{"formula": "CaMg2Sb2 (0001) (P-3m1)/BiTaO4 (010) (Pnna) heterojunction", "xc": "ML-r2SCAN+rVV10 with HSE06 band edges", "valence band offset E_v(CaMg2Sb2) − E_v(BiTaO4) [eV]": 3.2}
{"formula": "KI (110) (Fm-3m)/AgAlS2 (101) (I-42d) heterojunction", "xc": "ML-r2SCAN+rVV10 with HSE06 band edges", "valence band offset E_v(KI) − E_v(AgAlS2) [eV]": -0.7}
{"formula": "La2Si2O7 (001) (P2_1/c)/As2S3 (010) (P2_1/c) heterojunction", "xc": "ML-r2SCAN+rVV10 with HSE06 band edges", "valence band offset E_v(La2Si2O7) − E_v(As2S3) [eV]": -1.6}
{"formula": "NaErS2 (0001) (R-3m)/MgSe (100) (Fm-3m) heterojunction", "xc": "ML-r2SCAN+rVV10 with HSE06 band edges", "remark": "4f levels left out", "valence band offset E_v(NaErS2) − E_v(MgSe) [eV]": 1.2}
{"formula": "Ba3GeO (010) (Pnma)/HfO2 (001) (P4_2/nmc) heterojunction", "xc": "ML-r2SCAN+rVV10 with HSE06 band edges", "valence band offset E_v(Ba3GeO) − E_v(HfO2) [eV]": 5.3}
{"formula": "InGaAs2 (100) (P-4m2) [zincblende (110)]/Ba2ZrO4 (001) (I4/mmm) heterojunction", "xc": "ML-r2SCAN+rVV10 with HSE06 band edges", "valence band offset E_v(InGaAs2) − E_v(Ba2ZrO4) [eV]": 2.3}
{"formula": "LaSb5O12 (10-14) (R-3m)/AuI (001) (P4_2/ncm) heterojunction", "xc": "ML-r2SCAN+rVV10 with HSE06 band edges", "valence band offset E_v(LaSb5O12) − E_v(AuI) [eV]": -2.1}
{"formula": "P3121 Te(10-10) on I4/mmm Ba4Sb2O(101)", "xc": "ML-r2SCAN+rVV10 with HSE06 band edges", "valence band offset E_v(Te) − E_v(Ba4Sb2O) [eV]": -0.1}
{"formula": "Rb2HgO2 (110) (I4/mmm)/CuInS2 (110) (I-42d) heterojunction", "xc": "ML-r2SCAN+rVV10 with HSE06 band edges", "valence band offset E_v(Rb2HgO2) − E_v(CuInS2) [eV]": -1.6}
{"formula": "Ba2ZrS4 (110) (I4/mmm)/BaF2 (111) (Fm-3m) heterojunction", "xc": "ML-r2SCAN+rVV10 with HSE06 band edges", "valence band offset E_v(Ba2ZrS4) − E_v(BaF2) [eV]": 4.2}
{"formula": "R-3m Cs2O(10-14) on I-42d SiO2(110)", "xc": "ML-r2SCAN+rVV10 with HSE06 band edges", "valence band offset E_v(Cs2O) − E_v(SiO2) [eV]": 5.5}
{"formula": "Pnma CaSnO3(010) on P-3m1 Ba3MgNb2O9(11-20)", "xc": "ML-r2SCAN+rVV10 with HSE06 band edges", "valence band offset E_v(CaSnO3) − E_v(Ba3MgNb2O9) [eV]": -0.2}
{"formula": "CaMg2Sb2 (0001) (P-3m1)/La2TiO5 (001) (Pnma) heterojunction", "xc": "ML-r2SCAN+rVV10 with HSE06 band edges", "valence band offset E_v(CaMg2Sb2) − E_v(La2TiO5) [eV]": 3.9}
{"formula": "LaAsTe (001) (Pnma)/Bi2In4S9 (101) (P2_1/m) heterojunction, fit 2", "xc": "ML-r2SCAN+rVV10 with HSE06 band edges", "valence band offset E_v(LaAsTe) − E_v(Bi2In4S9) [eV]": 1.7}
{"formula": "La2SiO5 (010) (P2_1/c)/MoSe2 (0001) (P6_3/mmc) heterojunction", "xc": "ML-r2SCAN+rVV10 with HSE06 band edges", "valence band offset E_v(La2SiO5) − E_v(MoSe2) [eV]": -1.6}
{"formula": "InSe (0001) (R3m)/AlGaN2 (010) (Pmc2_1) [wurtzite (10-10)] heterojunction", "xc": "ML-r2SCAN+rVV10 with HSE06 band edges", "valence band offset E_v(InSe) − E_v(AlGaN2) [eV]": 0.9}
{"formula": "P-3m1 SrMg2As2(0001) on I4/mmm La2O2Te(102)", "xc": "ML-r2SCAN+rVV10 with HSE06 band edges", "valence band offset E_v(SrMg2As2) − E_v(La2O2Te) [eV]": 0.4}
{"formula": "FeGa3 (111) (P4_2/mnm)/InF3 (0001) (R-3c) heterojunction", "xc": "ML-r2SCAN+rVV10 with HSE06 band edges", "valence band offset E_v(FeGa3) − E_v(InF3) [eV]": 5.2}
{"formula": "Ca3WO6 (010) (P2_1/c)/Cs2S (100) (Pnma) heterojunction", "xc": "ML-r2SCAN+rVV10 with HSE06 band edges", "valence band offset E_v(Ca3WO6) − E_v(Cs2S) [eV]": -2.7}
{"formula": "KCl (110) (Fm-3m)/Ba2ZrS4 (001) (I4/mmm) heterojunction", "xc": "ML-r2SCAN+rVV10 with HSE06 band edges", "valence band offset E_v(KCl) − E_v(Ba2ZrS4) [eV]": -2.7}
{"formula": "AlInAs2 (100) (P-4m2) [zincblende (110)]/CsPbBr3 (100) (Pm-3m) heterojunction", "xc": "ML-r2SCAN+rVV10 with HSE06 band edges", "valence band offset E_v(AlInAs2) − E_v(CsPbBr3) [eV]": 0.2}
{"formula": "BaSe (100) (Fm-3m)/BP (110) (F-43m) heterojunction", "xc": "ML-r2SCAN+rVV10 with HSE06 band edges", "valence band offset E_v(BaSe) − E_v(BP) [eV]": -0.2}
{"formula": "CdS (110) (F-43m)/K2S (110) (Fm-3m) heterojunction", "xc": "ML-r2SCAN+rVV10 with HSE06 band edges", "valence band offset E_v(CdS) − E_v(K2S) [eV]": 0.2}
{"formula": "R-3m SnSb2Te4(0001) on P-4m2 AlGaAs2(100) [zincblende (110)]", "xc": "ML-r2SCAN+rVV10 with HSE06 band edges", "valence band offset E_v(SnSb2Te4) − E_v(AlGaAs2) [eV]": 0.3}
{"formula": "ScAl3C3 (0001) (P6_3/mmc)/CaMg2As2 (0001) (P-3m1) heterojunction", "xc": "ML-r2SCAN+rVV10 with HSE06 band edges", "valence band offset E_v(ScAl3C3) − E_v(CaMg2As2) [eV]": 0.8}
{"formula": "RuSi (110) (P2_13)/SrHBr (001) (P4/nmm) heterojunction", "xc": "ML-r2SCAN+rVV10 with HSE06 band edges", "valence band offset E_v(RuSi) − E_v(SrHBr) [eV]": 2.2}
{"formula": "Th3N4 (01-15) (R-3m)/GeF2 (101) (P2_12_12_1) heterojunction", "xc": "ML-r2SCAN+rVV10 with HSE06 band edges", "valence band offset E_v(Th3N4) − E_v(GeF2) [eV]": 1.8}
{"formula": "Bi2Se3 (0001) (R-3m)/BeSe (100) (F-43m) heterojunction", "xc": "ML-r2SCAN+rVV10 with HSE06 band edges", "valence band offset E_v(Bi2Se3) − E_v(BeSe) [eV]": -0.6}
{"formula": "Fm-3m HfO2(110) on P-3m1 La2O3(0001)", "xc": "ML-r2SCAN+rVV10 with HSE06 band edges", "valence band offset E_v(HfO2) − E_v(La2O3) [eV]": 0.0}
{"formula": "BN (0001) (P6_3/mmc)/La2SiO5 (010) (P2_1/c) heterojunction", "xc": "ML-r2SCAN+rVV10 with HSE06 band edges", "valence band offset E_v(BN) − E_v(La2SiO5) [eV]": 0.4}
{"formula": "Fd-3m La2Sn2O7(100) on Ia-3 In2O3(100)", "xc": "ML-r2SCAN+rVV10 with HSE06 band edges", "valence band offset E_v(La2Sn2O7) − E_v(In2O3) [eV]": 0.2}
{"formula": "Aea2 Si2CN4(100) on P-3m1 ZrSe2(0001)", "xc": "ML-r2SCAN+rVV10 with HSE06 band edges", "valence band offset E_v(Si2CN4) − E_v(ZrSe2) [eV]": -1.4}